ML estimates for known or invented materials (not simulated directly)

According to ML-r²SCAN, CaAg2SiS4 in I222 has a static permittivity of 15.3.
According to ML-r²SCAN, tetragonal LiSiBO₄ in I4̄ has a static permittivity of 5.81.
According to ML-r²SCAN, triclinic LuPaO₄·H₂O in P1̄ has a static permittivity of 15.4.
At the ML-r²SCAN and r²SCAN+rVV10 level, triclinic HgMn₃Mg₄Se₈ in P1̄ shows a static permittivity of 16.3.